Estimates, from a fitted model

# ML-estimated band gap [eV]; ML-estimated volume per atom [Å³]; ML-estimated heat of formation [eV per atom]
FeCaAs₄O₈: 2.41 14.7 -1.7
Nd₃TeCl₃O₆: 3.64 16.7 -2.8
Tb₁₀S₁₉ (P4₂/n): 1.91 20 -2.0
GdPrBa₂Se₅ (Cmc2₁): 2.11 30 -2.2
GaBa₂CsO₄: 4.56 19.7 -2.6
WLa₃O₆F₃ (P6₃/m): 3.98 14.0 -3.6
Cd₀.₄₄Zn₀.₅₆Se: 2.13 25 -0.79
IrCl₃S₆: 1.91 24 -0.33
Ag₄Gd₁₀S₁₇: 2.18 22 -1.9
Sr₄Pd₀.₉₅Pt₀.₀₅O₆: 1.97 14.7 -2.5
MnGeP2 (I-42d): 1.37 20 -0.27
InEr₃S₆: 2.21 23 -1.9
GeAsIO₂: 2.71 23 -1.1
PbNi₂O₂ (C2/c): 1.41 13.6 -0.9
CrBiSe3: 0.38 23 -0.52
ErMn₀.₉₈Co₀.₀₂O₃ (P6₃cm): 1.33 12.3 -3.0